ML-r2SCAN+rVV10 predicts that Ba$_5$HfSnSeS$_7$ (P3) (at 300 K) has a phonon thermal conductivity of the isotopically pure crystal of 0.87 W m-1 K-1.

ML-r2SCAN meta-GGA gives the Be$_3$BN$_3$ (01-18) surface (R3m) a surface energy per unit area of 1.50 J m-2.